Crystal & Space group & Case & Theory & Migration energy [eV] \\
\hline
ZnZrLi11KAs6 & P-62m & As interstitial migration, path: the easiest & ML-HSE06 on a learned potential's paths & 0.77 \\